Ag3Fe3Te2O12 (Ia-3d) by ML-r2SCAN+rVV10 -> Young's modulus 117 GPa
Y₃Ta₃Pd₂Au₂ (Fmmm, no. 69) by ML-DFT-r2SCAN -> visible transmittance T_vis at a film thickness of 10 nm 24.3 %